* Cu₂MgSiTe₄ [I4̄2m, #121], at T = 300 K: ML-r2SCAN+rVV10 isotope-pure lattice thermal conductivity (LTC) 6 W/m·K
* cesium sulfamate (CsNH₂SO₃) [Pnma, #62], at T = 300 K: ML-r²SCAN isotope-pure lattice thermal conductivity (LTC) 0.8 W/m·K
* NdZr₂Ag₇Te₃S₆ [C2, #5], at T = 300 K: ML-r2SCAN+rVV10 isotope-pure lattice thermal conductivity (LTC) 0.5 W/m·K
* Rb₄ScPu₃S₈ [P3c1, #158], at T = 300 K: ML-r2SCAN+rVV10 isotope-pure lattice thermal conductivity (LTC) 2.1 W/m·K
* Sr₉Sn₃N₂ [P1, #1]: ML-r²SCAN mean κ_lat at room temperature with no phonon–isotope scattering (r2SCAN phonon BTE) 1.0 W/m·K
* CsV(ZnO₄)₂ [P3̄, #147], at T = 300 K: ML-r2SCAN+U isotope-pure lattice thermal conductivity (LTC) 1.2 W/m·K
* Y₃Zr₄BO₁₄ [P2₁/m, #11], at T = 300 K: ML-r²SCAN isotope-pure lattice thermal conductivity (LTC) 2.5 W/m·K
* Rb2Be2Si3As2S12 [P3]: ML-r²SCAN mean κ_lat at room temperature with no phonon–isotope scattering (r2SCAN phonon BTE) 0.9 W/m·K